Surrogate-model predictions

With estimated r2SCAN+rVV10, we obtain for a film of tetragonal Ti4O5 (100) on orthorhombic Rb2Se3 (110) (remark: this method failed a lab check: work of separation) a work of separation of 1.24 J/m².

Calculations on Pm-3m VTc(111) on P42/mnm CrO2(101) with estimated r2SCAN+rVV10 yield a work of separation of 3.55 J/m².

With estimated r2SCAN+rVV10, we obtain for a film of C49 ZrSi2 (001) on cubic TiRu (110) a work of separation of 3.9 J/m².

Calculations on a film of tetragonal AlGaAs2 (100) [zincblende (110)] on tetragonal PbTiO3 (100) with estimated r2SCAN+rVV10 yield a work of separation of 1.06 J/m².

Calculations on a film of orthorhombic MoP2 (010) on monoclinic TaSb2 (001) with estimated r2SCAN+rVV10 yield a work of separation of 2.29 J/m².

Calculations on a film of L12 TmIn3 (110) on TaN (10-10) [P-6m2] with estimated r2SCAN+rVV10 yield a work of separation of 1.85 J/m².

Calculations on P63/mmc Hf(0001) on I4/mmm Sr4P2O(101) with estimated r2SCAN+rVV10 (remark: this method failed a lab check: work of separation) yield a work of separation of 1.58 J/m².

Calculations on a film of orthorhombic TlF3 (101) on tetragonal CuAlSe2 (101) with estimated r2SCAN+rVV10 yield a work of separation of 1.37 J/m².

With estimated r2SCAN+rVV10, we obtain for a film of α-Co2Si (001) on orthorhombic BiTaO4 (010) (remark: this method failed a lab check: work of separation) a work of separation of 0.74 J/m².

Calculations on a film of monoclinic TaSb2 (001) on body-centered cubic Na (111) with estimated r2SCAN+rVV10 yield a work of separation of 1.54 J/m².

With estimated r2SCAN+rVV10, we obtain for P4/nmm LaOF(101) on P-3m1 Ge2As2Te5(0001) a work of separation of 0.37 J/m².

Calculations on P63/mmc AuSn(10-10) on P63/mmc C(0001) with estimated r2SCAN+rVV10 yield a work of separation of 0.33 J/m².

Calculations on Ru(0001) on TiSi-ended Ti5Si3(10−11) (Mn5Si3 structure) with estimated r2SCAN+rVV10 (remark: this method has passed no lab check, and failed one on pairs that react) yield a work of separation of 4.56 J/m².

With estimated r2SCAN+rVV10, we obtain for a film of cubic V3Sb (110) on orthorhombic Cu2GeTe3 (010) a work of separation of 3.5 J/m².

With estimated r2SCAN+rVV10, we obtain for Im-3m K(110) on Fd-3m ZrW2(110) a work of separation of 1.13 J/m².

Calculations on a film of tetragonal Ta5Si3 (211) on body-centered cubic Li (100) with estimated r2SCAN+rVV10 yield a work of separation of 2.2 J/m².

With estimated r2SCAN+rVV10, we obtain for a film of B32 LiGa (110) on tetragonal Sr2Nb5O9 (001) a work of separation of 1.22 J/m².

With estimated r2SCAN+rVV10, we obtain for Fd-3m LaPt2(111) on P6/mmm HfB2(10-11) a work of separation of 3.02 J/m².

With estimated r2SCAN+rVV10, we obtain for a film of hexagonal TlInS2 (0001) on orthorhombic Pb3O4 (110) a work of separation of 0.29 J/m².

With estimated r2SCAN+rVV10, we obtain for a film of CaCu5-type ThIr5 (10-10) on trigonal CaZn2As2 (10-11) (remark: this method failed a lab check: work of separation) a work of separation of 2.04 J/m².

With estimated r2SCAN+rVV10, we obtain for the interface between Ni (111) and HfC (001) (rock salt type) (remark: this method has passed no lab check, and failed one on pairs that react) a work of separation of 3.12 J/m².

With estimated r2SCAN+rVV10, we obtain for a film of tetragonal Ta5Si3 (101) on CsCl-type TiRe (110) a work of separation of 4.78 J/m².

With estimated r2SCAN+rVV10, we obtain for a film of orthorhombic Ni3B (001) on tetragonal NbTe4 (100) a work of separation of 1.71 J/m².

With estimated r2SCAN+rVV10, we obtain for a film of WC-type ZrTe (10-10) on monoclinic TaAs2 (20-1) a work of separation of 0.48 J/m².

Calculations on a film of rutile-type RuO2 (100) on tetragonal GeO2 (101) with estimated r2SCAN+rVV10 (remark: this method failed a lab check: work of separation) yield a work of separation of 2.33 J/m².

With estimated r2SCAN+rVV10, we obtain for a film of cubic Ir (100) on rhombohedral NaTmS2 (10-14) (remark: this method failed a lab check: work of separation) a work of separation of 2.19 J/m².

Calculations on Pnma BaCu2Se2(101) on P63/mmc InSe(0001) with estimated r2SCAN+rVV10 yield a work of separation of 0.27 J/m².

With estimated r2SCAN+rVV10, we obtain for Pmmn Cu3Ge(001) on P4/mbm Ta3B2(111) a work of separation of 3.94 J/m².

With estimated r2SCAN+rVV10, we obtain for R-3m PtTe(0001) on Pnnm CaBr2(010) (remark: this method failed a lab check: work of separation) a work of separation of 0.19 J/m².

With estimated r2SCAN+rVV10, we obtain for a film of monoclinic SrGa4O7 (100) on zircon-type HfSiO4 (110) a work of separation of 1.35 J/m².

With estimated r2SCAN+rVV10, we obtain for a film of hexagonal Cd (0001) on tetragonal Pt2Si (100) a work of separation of 2.06 J/m².

With estimated r2SCAN+rVV10, we obtain for Fm-3m RbCl(100) on Fm-3m LaN(100) a work of separation of 0.28 J/m².